Neural-network predictions for possibly hypothetical materials (not first-principles results):

formula; symmetry; case; functional; E_surf [J/m^2]
Mg2O3Sr; Immm; (103) surface; ML-r²SCAN+rVV10; 1.21
CaO6SiTe; P6322; (0001) surface; ML-r2SCAN meta-GGA; 1.10
Mg5Fe2; C2/c; (11-1) surface; ML-r2SCAN meta-GGA; 0.96
alpha-aluminum arsenate; -; (0001) surface; ML-r²SCAN+D4; 1.11
BaKMoO6W; F-43m; (311) surface; ML-r²SCAN+rVV10; 1.60
potassium carbide; I41/acd; (001) surface; ML-r²SCAN+rVV10; 0.28
Hf35N18W; P1; (1-20) surface; ML-r2SCAN meta-GGA; 2.35
CaMo14Sn5W2; Immm; (110) surface; ML-r2SCAN meta-GGA; 1.92
anti-ThCr2Si2-type BiLa2O2; -; (105) surface; ML-DFT (PBEsol); 0.81
Cl5Se2Y3; Pnma; (210) surface; ML-r²SCAN+rVV10; 0.46
K3TaO4; Fmm2; (113) surface; ML-r²SCAN+rVV10; 0.48
copper dialuminide; Fm-3m; (111) surface; ML-r2SCAN meta-GGA; 1.39